Output of a DFT surrogate for possibly hypothetical materials (not simulated directly)

ML-r²SCAN+rVV10 with HSE06 band edges predicts that the RbDyO2(10-14) [R-3m]/Mg3P2O8(011) [P2_1/c] heterointerface (remark: 4f levels left out) has a valence band discontinuity ΔEv (positive if higher in RbDyO2) of 2.6 eV.

ML-r²SCAN+rVV10 with HSE06 band edges gives the BeSe(110) [F-43m]/RuSb2(110) [Pnnm] heterointerface a valence band discontinuity ΔEv (positive if higher in BeSe) of -1.1 eV.